Machine-learning estimates, not calculations

Q: What does ML-estimated DFT-r2SCAN give for nickel interstitial migration in polar orthorhombic HfO$_2$ (q=+1)?
A: The migration barrier is 1.71 eV.